ML-r2SCAN predicts that CoCu4Si (space group C2/m) has a bulk elastic modulus of 172 GPa.
ML-r2SCAN+rVV10 predicts that Rb2MgAt4 (space group I4/mmm) has a formation energy of -1.25 eV/atom.
ML-r2SCAN predicts that a dilute Au solute in Ru (space group P63/mmc) has a ΔH_sol (elemental solute reference) of 1.45 eV.
ML-r2SCAN with HSE06's shift predicts that amorphous Hf77Zr16Ti7 oxide (remark: a learned potential made the glass; this method failed a lab check) has an estimated Tauc band gap of 4.55 eV.